Rough figures, taken from calculations and perturbed at random

compound  symmetry  system  method  remark  result
rhombohedral LaAlO3  R-3c  Sr on La's site next to a vacancy of La  approximate HSE06  Sr_La–v_La(0) has rearranged away from the named sites; the host may rearrange around Sr_La–v_La(0)  energy released by the reaction Sr_La(-1) + v_La(+1) → Sr_La–v_La(0) 0.9 eV
ZB GaAs  -  nearest-neighbour configuration of Si on the As sublattice and the Ga monovacancy  approximate HSE06  Si_As–v_Ga(0) can rearrange into a lower defect; Si_As–v_Ga can rearrange into a lower defect; v_Ga can rearrange into a lower defect  binding energy at E_F = the valence band's top 1.5 eV
hexagonal BN  -  B on the N site next to substitutional C on the N sublattice  approximate HSE06  -  binding energy with pair and constituents neutral 0.9 eV
wurtzite ZnO  -  Al on Zn's site next to Cu on Zn's site  approximate HSE06  -  association energy for Al_Zn(+1) + Cu_Zn(0) + e⁻ → Al_Zn–Cu_Zn(0) 0.34 eV